Estimated by a model fitted to DFT

[ML-HSE06] diamond-cubic Ge, Zr–vacancy pair: association energy (neutral defects, positive if bound) = 1.26 eV
[ML-HSE06] hafnon (HfSiO4), N replacing O neighboring Ti replacing Si: association energy (neutral defects, positive if bound) = 0.18 eV
[ML-HSE06] BN (F-43m), interstitial B next to interstitial Fe: association energy (Fermi energy at the conduction band edge, positive if bound) = 2.71 eV
[ML-HSE06] 2H-AlN, As replacing N neighboring Na replacing Al: association energy ((As_N–Na_Al)^•• formed from As_N^•• + Na_Al^×, positive if bound) = 4 eV